Surrogate-model predictions

ML-r²SCAN+rVV10 run on Fm-3m ZrC(100) grown on Fm-3m Na2O(111) (remark: this method failed a lab check: work of separation) finished: work of separation (WoS) = 0.61 J/m2
ML-r²SCAN+rVV10 run on P-3m1 Ta2C(0001) grown on P-31c Ti3O(10-10) finished: work of separation (WoS) = 4.22 J/m2
ML-r²SCAN+rVV10 run on P4/mbm Ta3B2(100) on F-43m BP(100) (remark: this method failed a lab check: work of separation) finished: work of separation (WoS) = 5.08 J/m2
ML-r²SCAN+rVV10 run on Pm-3m TiIr3(100) grown on P6/mmm VB2(10-11) finished: work of separation (WoS) = 4.77 J/m2
ML-r²SCAN+rVV10 run on P63/mcm Ta5N6(0001) grown on Fd-3m LaRu2(111) finished: work of separation (WoS) = 3.94 J/m2
ML-r²SCAN+rVV10 run on Pm-3m Pd3Sn(111) on I4/mmm TiGa3(101) finished: work of separation (WoS) = 2.89 J/m2
ML-r²SCAN+rVV10 run on I4/mcm CuAl2(101) grown on Immm CsO(010) (remark: this method failed a lab check: work of separation) finished: work of separation (WoS) = 0.79 J/m2
ML-r²SCAN+rVV10 run on Fm-3m Ni(110) grown on Fm-3m YH2(110) finished: work of separation (WoS) = 2.68 J/m2
ML-r²SCAN+rVV10 run on P6/mmm NbAu2(11-20) grown on Pa-3 RuS2(100) (remark: this method failed a lab check: work of separation) finished: work of separation (WoS) = 2.21 J/m2
ML-r²SCAN+rVV10 run on I4/mmm Pa(110) grown on P63/mcm Hf5Al3N(0001) finished: work of separation (WoS) = 4.05 J/m2
ML-r²SCAN+rVV10 run on Fm-3m Cu(111) on Pcca BiGaO3(001) (remark: this method failed a lab check: work of separation) finished: work of separation (WoS) = 0.95 J/m2
ML-r²SCAN+rVV10 run on Pm-3n V3Sb(100) grown on P63/mmc LiNbO2(0001) (remark: this method failed a lab check: work of separation) finished: work of separation (WoS) = 1.16 J/m2
ML-r²SCAN+rVV10 run on Pm-3m ScPd3(110) grown on Fm-3m NbC(100) finished: work of separation (WoS) = 2.55 J/m2
ML-r²SCAN+rVV10 run on I4/mcm Mo5Si3(110) on Im-3m Nb(110) finished: work of separation (WoS) = 4.41 J/m2
ML-r²SCAN+rVV10 run on Im-3m W(111) on Pm-3m Pd3Sn(111) finished: work of separation (WoS) = 3.68 J/m2
ML-r²SCAN+rVV10 run on F-43m NiMnSb(111) grown on F-43m GaAs(111)B (remark: this method failed a lab check: work of separation) finished: work of separation (WoS) = 2.42 J/m2